Estimates from a network trained on simulations for possibly hypothetical materials (not first-principles results):

Formula; Symmetry; System; Theory; Remark; Result
amorphous HfO2–B2O3 (91.3 mol% HfO2, 8.7 mol% B2O3); -; -; ML-r²SCAN; a learned potential made the glass; ε(0) 16.9
I-42d CuAlTe2(001)/P6_3/mmc CuAlO2(11-20) heterojunction; -; -; ML-r²SCAN+rVV10 with HSE06 band edges; -; valence-band edge of CuAlTe2 above that of CuAlO2 0.17 eV
PO_x-inserted amorphous SiO2/HfO2 at a cation dose of 3.6×10¹⁴ cm⁻²; -; -; ML-r²SCAN; "a learned potential made the glass; this method failed a lab check; the HfO2 is largely crystalline"; threshold voltage shift ΔVth -0.478 V
Si0.09375Ge0.90625/ZnS0.375Se0.625 on ZnS0.1875Se0.8125(001); -; -; ML-HSE06+SOC; this method failed a lab check; conduction-band edge of ZnS0.375Se0.625 above that of Si0.09375Ge0.90625 0.05 eV
K(110) in contact with TeO2(101); -; -; ML-r²SCAN+rVV10 with HSE06 band edges; -; φBn 0.92 eV
Cu(111) in contact with MoC(10−10); -; -; ML-r²SCAN+rVV10; this method failed a lab check; interfacial work of separation 3.69 J m-2
RbGe3TaO9; P-6c2; V_Rb^{×} center, Rb-rich conditions; ML-r²SCAN; -; E_f 6.14 eV
AuAl2(111)/ML SnS2 contact; -; -; ML-r²SCAN+rVV10; -; unrelaxed W_sep 3.06 J m-2